* amorphous Zr40Hf30Al22Ta8 oxide: ML-r2SCAN+rVV10 (remark: a learned potential made the glass) material density 6.62 g/cm³
* AgZnInSe3 (Cm), Sn(In) defect: ML-r2SCAN+rVV10 with HSE06 band edges (remark: further charges may be stable) donor level (+1/0) above E_v 0.90 eV
* NaZn2GaSe4 (I-4), (102) surface: ML-r²SCAN specific surface energy 0.38 J/m^2
* NaYP2O7 (P2_1): ML-r²SCAN shear modulus G 27.6 GPa
* Ta2Zn6As4WO20 (P2_1/c): ML-PBEsol (remark: without LO-TO splitting) maximum zone-center phonon frequency (no LO-TO splitting) 923 1/cm
* LaCoPO (P4/nmm): ML-r²SCAN plasma frequency 3.40 eV
* Ta6IrAu (Pm-3), (210) surface: an ML model of the study of adsorption in HSE06+D4 (starting from r2SCAN's structures) CO adsorption energy (HSE06+D4) -3.06 eV
* Sc2RhN (P-3m1), (0001) surface: ML-r²SCAN work function 4.09 eV
* Ti2SeSb (Cmcm): ML-PBEsol bulk modulus B 103 GPa
* BaPdBiSb (Cmcm), (010) surface: ML-r2SCAN+rVV10 work function 4.23 eV
* Ba3GaSi2Pt3 (Fmmm), (111) surface: ML-r²SCAN work function 2.61 eV
* V3Sn contact to InAlAs2(110): ML-r2SCAN with HSE06 band edges (remark: this method failed a lab check) n-SBH 0.49 eV